Surrogate-model predictions

ML-DFT-HSE06 predicts that $\mathrm{Cr_{i}}$-$\mathrm{O_{i}}$ in diamond cubic silicon (remark: shallow levels aren't counted) has a (+/0) charge transition level above the VBM of 1.13 eV.

ML-predicted DFT-HSE06 gives Ba migration by the vacancy mechanism in SiC (P63mc) (4H, on C's site, paired with a vacancy of C, charge +2) a migration barrier of 5.7 eV.